amorphous silicon aluminum boron oxynitride (Al/(Si+Al+B) = 0.37, B/(Si+Al+B) = 0.2, N/(N+O) = 0.14) / ML-r²SCAN with HSE06's shift (remark: a learned potential made the glass; this method failed a lab check) / predicted Eg (Tauc): 5.98 eV
a-Ta₀.₁₆As₀.₃₇Te₀.₄₇ / ML-r²SCAN with HSE06's shift (remark: a learned potential made the glass; this method failed a lab check) / predicted Eg (Tauc): 0.93 eV
amorphous titanium silicon boron oxynitride (Si/(Ti+Si+B) = 0.46, B/(Ti+Si+B) = 0.05, N/(N+O) = 0.58) / ML-r²SCAN with HSE06's shift (remark: a learned potential made the glass; this method failed a lab check) / predicted Eg (Tauc): 3.19 eV
amorphous La47Bi20Sb18Hf15 oxide / ML-r²SCAN with HSE06's shift (remark: a learned potential made the glass; this method failed a lab check) / predicted Eg (Tauc): 3.82 eV
amorphous hafnium yttrium strontium oxynitride (Y/(Hf+Y+Sr) = 0.22, Sr/(Hf+Y+Sr) = 0.07, N/(N+O) = 0.34) / ML-r²SCAN with HSE06's shift (remark: a learned potential made the glass; this method failed a lab check) / predicted Eg (Tauc): 3.55 eV
amorphous Hf9Se59Te32 / ML-r²SCAN with HSE06's shift (remark: a learned potential made the glass; this method failed a lab check) / predicted Eg (Tauc): 0.92 eV
a-Sn₀.₅₃Zr₀.₂Nb₀.₁₆Si₀.₁₁O₂.₀₈ / ML-r²SCAN with HSE06's shift (remark: a learned potential made the glass; this method failed a lab check) / predicted Eg (Tauc): 3.77 eV
amorphous Sb47Ge16Se37 / ML-r²SCAN with HSE06's shift (remark: a learned potential made the glass; this method failed a lab check) / predicted Eg (Tauc): 0.48 eV
amorphous silicon aluminum oxynitride (Al/(Si+Al) = 0.06, N/(N+O) = 0.75) / ML-r²SCAN with HSE06's shift (remark: a learned potential made the glass; this method failed a lab check) / predicted Eg (Tauc): 4.84 eV
a-Si₀.₅₈Te₀.₃₅S₀.₀₇ / ML-r²SCAN with HSE06's shift (remark: a learned potential made the glass; this method failed a lab check) / predicted Eg (Tauc): 1.17 eV
amorphous scandium aluminum magnesium oxynitride (Al/(Sc+Al+Mg) = 0.31, Mg/(Sc+Al+Mg) = 0.25, N/(N+O) = 0.26) / ML-r²SCAN with HSE06's shift (remark: a learned potential made the glass; this method failed a lab check) / predicted Eg (Tauc): 4.12 eV
non-crystalline Al–B–Hf–Zn–O (21.3 at.% Al, 11.4 at.% B, 4.7 at.% Hf, 2 at.% Zn and 60.6 at.% O) / ML-r²SCAN with HSE06's shift (remark: a learned potential made the glass; this method failed a lab check) / predicted Eg (Tauc): 6.00 eV
amorphous Si93Hf7 oxide / ML-r²SCAN with HSE06's shift (remark: a learned potential made the glass; this method failed a lab check) / predicted Eg (Tauc): 6.90 eV
amorphous Si71Al23Zr6 oxide / ML-r²SCAN with HSE06's shift (remark: a learned potential made the glass; this method failed a lab check) / predicted Eg (Tauc): 5.96 eV
a-Nb₀.₂₈Te₀.₄₉Se₀.₂₃ / ML-r²SCAN with HSE06's shift (remark: a learned potential made the glass; this method failed a lab check) / predicted Eg (Tauc): 1.21 eV
a-Si₀.₅₉Zr₀.₃₁P₀.₁O₂.₀₅ / ML-r²SCAN with HSE06's shift (remark: a learned potential made the glass; this method failed a lab check) / predicted Eg (Tauc): 5.89 eV
a-Zn₀.₄₉Sn₀.₂₃W₀.₁₉Ge₀.₀₉O₁.₇ / ML-r²SCAN with HSE06's shift (remark: a learned potential made the glass; this method failed a lab check) / predicted Eg (Tauc): 3.57 eV
amorphous Zr89B11 oxynitride with 42% N / ML-r²SCAN with HSE06's shift (remark: a learned potential made the glass; this method failed a lab check) / predicted Eg (Tauc): 3.19 eV
a-Nb₀.₄₃Cu₀.₂₃Se₀.₃₄ / ML-r²SCAN with HSE06's shift (remark: a learned potential made the glass; this method failed a lab check) / predicted Eg (Tauc): 2.28 eV
amorphous Sb24In14Se62 / ML-r²SCAN with HSE06's shift (remark: a learned potential made the glass; this method failed a lab check) / predicted Eg (Tauc): 1.39 eV
amorphous La50Ti41Si9 oxide / ML-r²SCAN with HSE06's shift (remark: a learned potential made the glass; this method failed a lab check) / predicted Eg (Tauc): 4.60 eV
a-La₀.₄₇Ta₀.₄₅Ge₀.₀₈O₁.₉₉ / ML-r²SCAN with HSE06's shift (remark: a learned potential made the glass; this method failed a lab check) / predicted Eg (Tauc): 5.11 eV
amorphous Se71B29 oxynitride with 49% N / ML-r²SCAN with HSE06's shift (remark: a learned potential made the glass; this method failed a lab check) / predicted Eg (Tauc): 2.99 eV
a-Si₀.₃₆Zr₀.₃₃Ge₀.₁₈Hf₀.₁₃O₂ / ML-r²SCAN with HSE06's shift (remark: a learned potential made the glass; this method failed a lab check) / predicted Eg (Tauc): 5.62 eV